# A fitted model's guesses for real and hypothetical materials (not first-principles results)

ML-r2SCAN+rVV10 run on Fd-3m LaNi2 (111)/P63/mmc Tm (0001) finished: contact potential = -0.18 eV
ML-r2SCAN+rVV10 run on Fm-3m ZrN (100)/P21/m Ta2Se3 (10-1) finished: contact potential = -2.39 eV
ML-r2SCAN+rVV10 run on Pm-3m Cu3Au (100)/P6/mmm LaZn5 (11-21) finished: contact potential = 0.63 eV
ML-r2SCAN+rVV10 run on Pm-3m LuMg (100)/Pnma Ni3B (011) finished: contact potential = -1.62 eV